Machine-learning estimates, not calculations

According to estimated HSE06, an O vacancy beside substitutional Be on the Hf sublattice in monoclinic HfO2 has a binding energy (positive if they attract) (Be_Hf(-2) + v_O(+1) → Be_Hf–v_O(-1)) of 1.27 eV.